Within ML-DD-RSH-CAM, N on Ga's site in GaAs2N3 (space group Cc) (remark: further charges may be stable) is found to have a (1+/0) donor level above the valence band of 1.18 eV.
Ru as a dilute alloying solute in rhodium (Rh) (space group P6/mmm, hexagonal) was studied in ML-r2SCAN, where its enthalpy of solution from the pure element equals 0.10 eV.